Approximate values: calculated results with some random noise added.

The pairing energy (energy cost of separating the pair) for neutral pair from neutral constituents that approximate HSE06 hybrid DFT assigns to In on Sn's site next to N on O's site in rutile SnO2 (P42/mnm) is 0.6 eV.
This section concerns sample 1 of silicon contacted by amorphous Co₀.₅₀Si₀.₅₀ with the Si atom at site 2 of plane 1 (adjacent to 3 Co and 4 Si) replaced by B, whose bulk-to-site segregation energy in approximate HSE06 (Ansatz, unrelaxed) is -0.50 eV.
The approximate r²SCAN+rVV10 functional places the interfacial work of separation for Re(0001) grown on AlInN₂(010) [wurtzite (10-10)] (remark: this method failed a lab check: work of separation) at about 2.5 J/m^2.
Applied to PbSnO3/SrSnO3 on PbSnO3(001) (remark: this method failed a lab check: barrier for electrons), approximate dielectric-dependent hybrid + spin-orbit coupling gives the CBO (SrSnO₃ − PbSnO₃) as 0.04 eV.
Checked the approximate r2SCAN meta-GGA interface segregation energy with respect to a bulk-like site in GaAs for Zn incorporated on Al or Ga sites at the Al₀.₅Ga₀.₅As/GaAs(001) heterojunction interface (0.78 x 10^14 cm^-2) and got 0.01 eV.
For the metastable trap depth Ec − Et (-1/-2) of boron at the silicon position paired with magnesium at the silicon position in β-N₄Si₃ (P6₃/m, #176), approximate HSE06 hybrid DFT yields about 4.92 eV.
Here the pairing energy (energy cost of separating the pair) for neutral pair from neutral constituents for germanium at the zirconium position paired with yttrium at the zirconium position in baddeleyite (O₂Zr) is given by approximate HSE06 hybrid DFT as 0.7 eV.
The pairing energy (energy cost of separating the pair) for neutral pair from neutral constituents that approximate HSE06 hybrid DFT assigns to P on Si's site next to interstitial H in β-Si3N4 (P63/m) is 3.53 eV.
Entry for O on N's site next to interstitial H in Si2N2O (Cmc21): approximate r2SCAN meta-GGA metastable trap level Et − Ev (0/-1) = about 5.8 eV.
Evaluating the trap depth Ec − Et (+2/+1) for carbon on the silicon site paired with carbon on the silicon site in 4H-CSi (P6₃mc, #186) with approximate HSE06 hybrid DFT gives 2.7 eV.
Within the approximate PBE0 approximation, the trap level Et − Ev (-1/-3) for interstitial hydrogen paired with interstitial oxygen in β-N₄Si₃ (remark: the host may rearrange around H_i–O_i(-1)) takes the value 5.52 eV.
In approximate r²SCAN with HSE06 band edges, the ΦBp associated with the ZnTe(110)/ScSi interface (remark: this method failed a lab check: a barrier's change between two contacts on one III–V crystal; this method failed a lab check: a barrier's change between two nitrides or other such compounds on Si or Ge) is 1.21 eV.
The lowest energy found relative to the nearest-neighbour configuration for defects 4.53 Å apart in charge state +1 obtained with approximate r2SCAN meta-GGA for F on O's site next to Si on Hf's site in HfSiO4 (I41/amd) is about 0.74 eV.
With exchange and correlation described by approximate r2SCAN meta-GGA, the Em (3D) for Ti migration by the vacancy mechanism in Ta (Im-3m, bcc, on Ta's site, paired with a vacancy of Ta) is 0.99 eV.
Method: approximate r2SCAN meta-GGA; property: pairing energy (energy cost of separating the pair) for Fe_Ga′ + Si_Ga• ⇌ (Fe_Ga–Si_Ga)×; structure: iron at the gallium position paired with silicon at the gallium position in hexagonal GaN; value: about 0.47 eV.
In the approximate r2SCAN meta-GGA description of Mg in place of Ge or Si at the interface of Si on Si0.75Ge0.25(001) (1.66×10¹⁴ per cm²) (remark: the alloy is an ordered stand-in), the dopant energy in bulk Si relative to bulk Si₀.₇₅Ge₀.₂₅ is about 0.2 eV.
Density functional theory with approximate HSE06 + spin-orbit coupling puts the VBO (Ge − Si₀.₂₁₈₇₅Ge₀.₆₅₆₂₅Sn₀.₁₂₅) for Ge/Si₀.₂₁₈₇₅Ge₀.₆₅₆₂₅Sn₀.₁₂₅ (substrate: Ge(001)) at 0.08 eV.
The pairing energy (energy cost of separating the pair) for neutral pair from neutral constituents obtained with approximate HSE06 hybrid DFT for silicon at the scandium position paired with interstitial hydrogen in cubic O₃Sc₂ is 3.95 eV.
